At the ML-DFT (r2SCAN) level, CrCu₂Hf (I4/mmm, no. 139) shows an electrical resistivity times electron MFP of 18.6 ×10⁻¹⁶ Ω m².

At the ML-DFT (r2SCAN) level, Y4AgC2 (Cmcm) shows a ρ of 5.39 g/cm3.

According to ML-DFT (r2SCAN), Al₃AuMg₂ (P6₃/mmc, no. 194) has a plasmonic quality factor −ε1/ε2 at 633 nm of 0.45.

According to ML-DFT (r2SCAN), Co₅InP₂ (Pbam, no. 55) has a plasma frequency along the direction where it is highest of 2.31 eV.

At the ML-r2SCAN+U+rVV10 level, Cl₆HfV (R3, no. 146) shows a density of states effective mass for electrons of 8.2 m0.

According to ML-r2SCAN+rVV10, Fm-3m K2PtCl6(111) on P4/nmm LaCuOSe(102) has a minimum atom–atom distance between film and substrate of 2.61 angstrom.

At the ML-r2SCAN+rVV10 level, ordered SnTe₀.₂₅Se₀.₇₅ (Pm, no. 6) shows a ρ of 6.07 g/cm3.

At the ML-DFT (r2SCAN) level, Mg4RuSb (P4/mcc) shows an ε2^inter(1.25 eV) of 13.5.